# Machine-learning estimates

Lu12Mo4Fe18YAl in P-3m1
functional: ML-DFT-r2SCAN
shear modulus: 50 GPa

SrCu3S3 in R-3
functional: ML-DFT-r2SCAN
shear modulus: 27.3 GPa